# Output of a DFT surrogate

Task: estimate the ML-r²SCAN+rVV10 with HSE06 band edges result for F-43m InSb(110) on P-3m1 MgCl2(0001), fit 2.
Answer: barrier height for holes going from InSb to MgCl₂ 4.3 eV

Task: estimate the ML-r²SCAN+rVV10 with HSE06 band edges result for orthorhombic Gd₃NbO₇(100) on a tetragonal HgCdTe₂(100) [zincblende (110)] substrate, lattice match 4 (remark: 4f levels left out).
Answer: barrier height for holes going from Gd₃NbO₇ to HgCdTe₂ -2.5 eV